Machine-learning estimates, not calculations

formula	space group	case	functional	remark	result
low quartz (SiO₂)	-	aluminum–nitrogen complex (Al_Si–N_O)	ML-predicted HSE06 hybrid DFT	-	pairing energy for E_F at the CBM (> 0 is attractive) -1.78 eV
Ge	-	palladium diffusing interstitially, charge state +1	ML-predicted HSE06 hybrid DFT	-	migration barrier 0.12 eV
AlN	-	manganese–vacancy complex (Mn_Al–V_N)	ML-predicted HSE06 hybrid DFT	-	pairing energy for E_F at the VBM (> 0 is attractive) -1.17 eV
AlAs	-	gallium–fluorine complex (Ga_Al–Fᵢ)	surrogate HSE06 hybrid DFT	shallow levels aren't counted	transition level ε(+/-) measured from the VBM 0.56 eV
In₂O₃	Ia3̄	phosphorus–vacancy pair moving on the oxygen sublattice, bixbyite, charge state +1	estimated r2SCAN meta-GGA	-	migration barrier 2.19 eV
CuAu-I ordered InGaAs2	P-4m2	Ca on In's site next to Mg on In's site, an ordered alloy	ML-estimated HSE06 hybrid DFT	shallow levels aren't counted	transition level ε(-/2-) measured from the VBM 0.2 eV
monoclinic ZrO₂	P2₁/c	phosphorus–scandium complex (P_O–Sc_Zr)	ML-predicted HSE06 hybrid DFT	shallow levels aren't counted	transition level ε(2+/+) measured down from the CBM 2.38 eV
GaN	-	hafnium–tungsten complex (Hf_Ga–W_Ga)	ML-HSE06 hybrid DFT	shallow levels aren't counted	transition level ε(3+/2+) measured down from the CBM 1.86 eV
hexagonal La₂O₃	-	arsenic–zinc complex (As_La–Zn_La)	ML-HSE06 hybrid DFT	shallow levels aren't counted	transition level ε(3-/5-) measured from the VBM 4.58 eV
beta-Si₃N₄	-	lutetium–oxygen complex (Lu_Si–Oᵢ)	ML-predicted HSE06 hybrid DFT	shallow levels aren't counted	acceptor ionization energy (0/-) 1.02 eV
4H-SiC	P6₃mc	germanium–manganese complex (Ge_Si–Mnᵢ)	ML-estimated HSE06 hybrid DFT	-	pairing energy for Ge_Si⁰ + Mnᵢ⁰ ⇌ (Ge_Si–Mnᵢ)⁰ (> 0 is attractive) -0.01 eV
GaSb	-	silicon diffusing interstitially, charge state -2	ML-r2SCAN meta-GGA	-	migration barrier 0.96 eV
alpha-Al2O3	R-3c	B on Al's site next to Sc on Al's site	estimated HSE06 hybrid DFT	-	pairing energy for B_Al⁰ + Sc_Al⁰ ⇌ (B_Al–Sc_Al)⁰ (> 0 is attractive) 0.33 eV
ordered Hf₀.₅Zr₀.₅O₂	Pc	carbon–germanium complex (C_Zr–Ge_Zr), an ordered alloy	ML-predicted HSE06 hybrid DFT	-	pairing energy for C_Zr⁺ + Ge_Zr⁺ ⇌ (C_Zr–Ge_Zr)²⁺ (> 0 is attractive) 0.77 eV
o-HfO₂	Pca2₁	zirconium–beryllium complex (Zr_Hf–Beᵢ)	ML-predicted HSE06 hybrid DFT	shallow levels aren't counted	transition level ε(2+/0) measured from the VBM 4.3 eV
hafnon (HfSiO₄)	-	tungsten–tungsten complex (W_Si–W_Si)	ML-HSE06 hybrid DFT	shallow levels aren't counted	acceptor ionization energy (0/-) 5.86 eV
h-BN	-	pair made of an antimony atom occupying a boron lattice site and a vanadium interstitial defect	ML-estimated HSE06 hybrid DFT	-	pairing energy for Sb_B⁺ + vanadiumᵢ⁺ ⇌ (Sb_B–vanadiumᵢ)²⁺ (> 0 is attractive) 0.87 eV
ZrSiO4	I41/amd	Cd on Zr's site next to P on Si's site	ML-predicted HSE06 hybrid DFT	-	pairing energy for Cd_Zr⁻ + P_Si⁺ ⇌ (Cd_Zr–P_Si)⁰ (> 0 is attractive) 0.58 eV
ZnGaInO₄	P2/m	titanium–manganese complex (Ti_Ga–Mnᵢ), an ordered alloy	estimated HSE06 hybrid DFT	-	pairing energy for Ti_Ga⁺ + Mnᵢ²⁺ ⇌ (Ti_Ga–Mnᵢ)³⁺ (> 0 is attractive) -0.71 eV
tetragonal SnO	-	boron–molybdenum complex (B_Sn–Mo_Sn)	surrogate HSE06 hybrid DFT	shallow levels aren't counted	transition level ε(2+/+) measured down from the CBM 0.58 eV
cubic Y2O3	Ia-3	Cu on Y's site next to Te on O's site	ML-HSE06 hybrid DFT	shallow levels aren't counted	transition level ε(-/2-) measured from the VBM 2.9 eV
monoclinic Ga₂O₃	-	beryllium–copper complex (Be_Ga–Cuᵢ)	estimated HSE06 hybrid DFT	shallow levels aren't counted	transition level ε(+/0) measured from the VBM 2.54 eV
CaF₂	Fm3̄m	tin diffusing interstitially, fluorite-type, charge state 0	ML-HSE06 hybrid DFT	-	migration barrier 0.95 eV
zinc-blende ZnS	-	gallium–rhenium complex (Ga_S–Re_Zn)	surrogate HSE06 hybrid DFT	-	pairing energy for Ga_S⁻ + Re_Zn⁺ ⇌ (Ga_S–Re_Zn)⁰ (> 0 is attractive) 1.4 eV
GaAs	-	molybdenum–oxygen complex (Mo_Ga–O_As)	surrogate HSE06 hybrid DFT	shallow levels aren't counted	acceptor ionization energy (0/-) 1.14 eV
InP	-	fluorine–vacancy complex (F_P–V_P)	ML-predicted HSE06 hybrid DFT	shallow levels aren't counted	acceptor ionization energy (0/-) 1.23 eV
GaP	-	tin diffusing interstitially, charge state 0	estimated r2SCAN meta-GGA	-	migration barrier 0.88 eV
Si	-	chromium–chromium complex (Crᵢ–Crᵢ)	ML-estimated HSE06 hybrid DFT	-	pairing energy for Crᵢ⁰ + Crᵢ⁺ ⇌ (Crᵢ–Crᵢ)⁺ (> 0 is attractive) 0.83 eV
wurtzite BeO	-	magnesium–lithium complex (Mg_Be–Liᵢ)	ML-HSE06 hybrid DFT	-	pairing energy for Mg_Be²⁻ + Liᵢ⁻ ⇌ (Mg_Be–Liᵢ)³⁻ (> 0 is attractive) 0.53 eV
C	Fd3̄m	magnesium–zinc complex (Mg_C–Zn_C)	surrogate HSE06 hybrid DFT	-	pairing energy for Mg_C⁺ + Zn_C⁰ ⇌ (Mg_C–Zn_C)⁺ (> 0 is attractive) 6.29 eV
rhombohedral LaAlO3	R-3c	Cl on O's site next to interstitial Li	surrogate HSE06 hybrid DFT	-	pairing energy for Cl_O⁺ + Liᵢ⁺ ⇌ (Cl_O–Liᵢ)²⁺ (> 0 is attractive) 0.04 eV
TiO₂	P4₂/mnm	fluorine diffusing interstitially, rutile, charge state +1	estimated r2SCAN meta-GGA	-	migration barrier 1.55 eV